Please note that all values here are machine-learned estimates of the indicated method's results, not actual calculations or measurements. Some random noise has been added.

Applied to single-layer MoTe$_{2}$ in which the Mo monovacancy has captured an extra sodium atom on the monolayer, ML-HSE06 gives the defect binding energy (pair and separate parts all uncharged, positive means bound) as about 1.6 eV.
The entry for NbC(110) covered first with a sheet density of 8.2e14 manganese atoms per cm² and then with W(110) (remark: this method has passed no lab check, and failed one on pairs that react) records the ML-r2SCAN+rVV10 relaxed interfacial work of separation as 5.68 J m-2.
Our ML-HSE06 estimate of the binding energy E_b (neutral defects, energy released on pairing) for the Fe(i)–Ru(Ge) center in Ge is about 1.1 eV.
When Sn(100) bonded to TaC(001) with 7.3 chlorine atoms per square nanometre in between (remark: not checked against measurements) is treated with ML-r2SCAN, the relaxed work of separation is 0.3 J m-2.
The ML-HSE06 functional places the binding energy (positive if they attract) (between neutral defects) for the Fe-Ag pair (Fe_Si–Ag_i) in silicon-I at 2.5 eV.
Based on ML-HSE06, the binding energy (positive if they attract) (between neutral defects) for a vacant C site complexed with Sb substituting for Si in 4H-carborundum is estimated at 2.4 eV.
System: a vacancy of Si next to interstitial Li in 3C-SiC (F-43m); functional: ML-HSE06; binding energy (positive if they attract) (between neutral defects): about 4.7 eV.
Within ML-r2SCAN, the energy of segregation (dopant at the optimal interface site minus dopant in the semiconductor) for the chromium interstitial at the Si(100) face beneath a layer of a-Zn$_{0.7}$Zr$_{0.3}$O$_{1.3}$ (remark: an idealized interface; a learned potential made the glass) comes to 0.2 eV.
Q: What is the ML-HSE06 pairing energy (neutral pair from neutral constituents, positive = bound) for a complex of the chlorine interstitial and manganese substituting for tin (Cl<sub>i</sub>–Mn<sub>Sn</sub>) in cassiterite (tin dioxide)? A: 1.4 eV.
Within the ML-HSE06 approximation, the binding energy (positive if they attract) (between neutral defects) for the Ni_Hf-Sᵢ associate in hafnon (HfSiO₄) takes the value about 3.81 eV.
System: tantalum at an interstitial site held at a cluster of four Al substituted next to a vacancy in Si-I; functional: ML-HSE06; sequential binding energy (energy with which the preformed neutral cluster holds one further neutral interstitial): about 1.9 eV.
We report the ML-r2SCAN interface segregation energy for the Zn_i defect at the boundary between Si(111) and a film of ZrGe (remark: an idealized interface) as about -1.8 eV.
Our ML-r2SCAN+rVV10 estimate of the work of separation for an overlayer of In(101) on N-terminated Ta$_{2}$N(-12-11) with fluorine at 10.8 atoms per nm² at the buried interface (remark: this method has passed no lab check, and failed one on pairs that react) is about 0.61 J m-2.
